Surrogate-model predictions

ML-estimated hybrid DFT (HSE06) run on orthorhombic disilicon dinitride oxide (Si2N2O) (Cmc2_1, #36), Cl substitutional on N paired with a Ga substitutional on Si finished: pair binding energy for (Cl_N–Ga_Si)⁻ from Cl_N⁰ + Ga_Si⁻ (> 0 is attractive) = 0.68 eV
ML-DFT (r2SCAN) run on zinc monoxide (ZnO), Mo_i diffusion, 2+ charge state finished: migration barrier = 1.23 eV
ML-predicted hybrid DFT (HSE06) run on ferroelectric orthorhombic hafnium(IV) oxide, Li substitutional on Hf paired with a Ta substitutional on Hf finished: pair binding energy for neutral defects (> 0 is attractive) = 4 eV
surrogate hybrid DFT (HSE06) run on β-trisilicon tetranitride, Fe_i diffusion, 3+ charge state finished: migration barrier = 0.39 eV
ML-predicted hybrid DFT (HSE06) run on monoclinic hafnium zirconate (HfZrO4) (Pc, #7), I substitutional on O paired with the Hf vacancy, atomically ordered alloy finished: pair binding energy for neutral defects (> 0 is attractive) = 7.68 eV
estimated DFT (r2SCAN) run on zinc-blende ZnS, Ta_i diffusion, 5+ charge state finished: migration barrier = 2.11 eV
ML-estimated hybrid DFT (HSE06) run on corundum (aluminum(III) oxide), Ba substitutional on Al paired with a Be substitutional on Al finished: pair binding energy for (Ba_Al–Be_Al)⁻ from Ba_Al⁰ + Be_Al⁻ (> 0 is attractive) = 1.18 eV
ML-predicted hybrid DFT (HSE06) run on m-zirconium(IV) oxide, Li at an interstitial site paired with N at an interstitial site (remark: shallow levels aren't counted) finished: (2+/0) CTL below the CBM = 2.94 eV
ML-hybrid DFT (HSE06) run on zinc-blende carborundum, C-on-Si antisite paired with a Sb substitutional on C finished: pair binding energy for neutral defects (> 0 is attractive) = 1.55 eV
surrogate hybrid DFT (HSE06) run on 2H-tungsten(IV) selenide, S substitutional on Se paired with Cr at an interstitial site finished: pair binding energy for (S_Se–Cr_i)²⁺ from S_Se⁰ + Cr_i²⁺ (> 0 is attractive) = 0.02 eV
ML-predicted DFT (r2SCAN) run on germanium (Ge), Mn_i diffusion, 2+ charge state finished: migration barrier = 0.51 eV
surrogate hybrid DFT (HSE06) run on gallium mononitride (GaN), As substitutional on N paired with Co at an interstitial site finished: pair binding energy for EF at the VBM (> 0 is attractive) = 0.2 eV
surrogate hybrid DFT (HSE06) run on CuAu-type GaInAs2, Sc substitutional on In paired with a Si substitutional on In, atomically ordered alloy finished: pair binding energy for EF at midgap (> 0 is attractive) = -0.02 eV
ML-hybrid DFT (HSE06) run on monoclinic gallium sesquioxide, Ba substitutional on Ga paired with a P substitutional on Ga (remark: shallow levels aren't counted) finished: (2+/+) CTL above the VBM = 0.7 eV
ML-hybrid DFT (HSE06) run on wurtzite beryllium monoxide, Li substitutional on Be paired with Cu at an interstitial site (remark: shallow levels aren't counted) finished: (2+/+) CTL above the VBM = 0.71 eV
surrogate hybrid DFT (HSE06) run on bixbyite diindium trioxide (Ia-3, #206), As substitutional on O paired with N at an interstitial site finished: pair binding energy for (As_O–N_i)²⁺ from As_O⁺ + N_i⁺ (> 0 is attractive) = 1.42 eV
ML-hybrid DFT (HSE06) run on C (Fd-3m), Ca on C's site next to N on C's site (remark: shallow levels aren't counted) finished: (+/0) CTL above the VBM = 1.46 eV
estimated hybrid DFT (HSE06) run on aluminium arsenide (AlAs), Li substitutional on Al paired with N at an interstitial site finished: pair binding energy for neutral defects (> 0 is attractive) = 1.31 eV
ML-predicted hybrid DFT (HSE06) run on GaAs (F-43m), C migration by the vacancy mechanism, zinc-blende, on As's site, paired with a vacancy of As, charge 0 finished: migration barrier = 2.62 eV
ML-hybrid DFT (HSE06) run on anatase titanium(IV) oxide, Ga substitutional on Ti paired with an Y substitutional on Ti (remark: shallow levels aren't counted) finished: (+/0) CTL below the CBM = 2.92 eV
ML-estimated hybrid DFT (HSE06) run on rhombohedral LaAlO3 (R-3c), As on Al's site next to Sc on La's site finished: pair binding energy for (As_Al–Sc_La)⁰ from As_Al⁰ + Sc_La⁰ (> 0 is attractive) = 0.18 eV
estimated hybrid DFT (HSE06) run on aluminium nitride (AlN), In substitutional on Al paired with a Zn substitutional on Al finished: pair binding energy for EF at the VBM (> 0 is attractive) = 0.01 eV
surrogate hybrid DFT (HSE06) run on zircon (ZrSiO4), Ta substitutional on Si paired with the Si vacancy (remark: shallow levels aren't counted) finished: (+/0) CTL above the VBM = 1.86 eV
ML-predicted DFT (r2SCAN) run on ordered crystalline indium gallium zinc oxide, Ca_i diffusion, 2+ charge state finished: migration barrier = 1.08 eV
ML-hybrid DFT (HSE06) run on rutile GeO2 (P42/mnm), F on O's site next to interstitial N finished: pair binding energy for (F_O–N_i)³⁺ from F_O⁺ + N_i²⁺ (> 0 is attractive) = -0.59 eV
surrogate hybrid DFT (HSE06) run on zinc-blende SiGe, S substitutional on Si paired with Be at an interstitial site, atomically ordered alloy finished: pair binding energy for neutral defects (> 0 is attractive) = 0.77 eV
estimated hybrid DFT (HSE06) run on elemental silicon (Si), Al on a lattice site paired with Mn at an interstitial site finished: pair binding energy for neutral defects (> 0 is attractive) = 1.69 eV
ML-hybrid DFT (HSE06) run on zinc-blende boron nitride, La substitutional on B paired with the N vacancy finished: pair binding energy for (La_B–V_N)³⁺ from La_B⁺ + V_N²⁺ (> 0 is attractive) = 3.59 eV
ML-predicted hybrid DFT (HSE06) run on magnesium monoxide (MgO), Lu substitutional on Mg paired with the O vacancy finished: pair binding energy for EF at the CBM (> 0 is attractive) = 0.78 eV
ML-predicted hybrid DFT (HSE06) run on quartz (silicon(IV) oxide) (P3_221, #154), Ge substitutional on Si paired with a P substitutional on O finished: pair binding energy for (Ge_Si–P_O)²⁺ from Ge_Si⁰ + P_O²⁺ (> 0 is attractive) = 1.56 eV
ML-hybrid DFT (HSE06) run on rutile tin(IV) oxide (P4_2/mnm, #136), B substitutional on Sn paired with the O vacancy finished: pair binding energy for neutral defects (> 0 is attractive) = 3.35 eV
estimated hybrid DFT (HSE06) run on zinc telluride (ZnTe), V_Te-mediated Se_Te diffusion, 2+ charge state finished: migration barrier = 1.53 eV